Approximate values from a learned model for known or invented materials

With ML-r2SCAN+rVV10, we obtain for Y3Bi5O8I8 in P4mm a K0 of 38 GPa.

With ML-r2SCAN, we obtain for Ti2W3N5 in No. 12 a K0 of 344 GPa.